Estimated by a model fitted to DFT

According to ML-estimated HSE06, a substitutional phosphorus impurity at the silicon site adjacent to a substitutional tellurium impurity at the nitrogen site in sinoite (Si2N2O) (remark: shallow levels aren't counted) has a (2+/0) transition level above the valence band of 3.11 eV.